amorphous SiO2/HfO2 stack with an oxide layer whose cations are 75% tin and 25% zirconium by ML-r²SCAN (remark: a learned potential made the glass; this method failed a lab check; the HfO2 is largely crystalline) → threshold shift -0.057 V
amorphous SiO2/HfO2 stack with an oxide layer whose cations are 75% actinium and 25% lithium by ML-r²SCAN (remark: a learned potential made the glass; this method failed a lab check; the HfO2 is largely crystalline) → threshold shift -0.701 V
amorphous SiO2/HfO2 stack with an oxide layer whose cations are 75% samarium and 25% tin by ML-r²SCAN (remark: a learned potential made the glass; this method failed a lab check; the HfO2 is largely crystalline) → threshold shift -0.395 V
amorphous SiO2/HfO2 with an oxide layer of 75% Sc and 25% Lu by ML-r²SCAN (remark: a learned potential made the glass; this method failed a lab check; the HfO2 is largely crystalline) → threshold shift -0.145 V
amorphous SiO2/HfO2 stack with an oxide layer whose cations are 50% cesium and 50% tantalum by ML-r²SCAN (remark: a learned potential made the glass; this method failed a lab check; the HfO2 is largely crystalline) → threshold shift -1.194 V
amorphous SiO2/HfO2 stack with an oxide layer whose cations are 75% scandium and 25% magnesium by ML-r²SCAN (remark: a learned potential made the glass; this method failed a lab check; the HfO2 is largely crystalline) → threshold shift -0.185 V
amorphous SiO2/HfO2 stack with an oxide layer whose cations are 75% zirconium and 25% tin by ML-r²SCAN (remark: a learned potential made the glass; this method failed a lab check; the HfO2 is largely crystalline) → threshold shift -0.140 V
amorphous SiO2/HfO2 stack with an oxide layer whose cations are 75% terbium and 25% barium by ML-r²SCAN (remark: a learned potential made the glass; this method failed a lab check; the HfO2 is largely crystalline) → threshold shift -0.723 V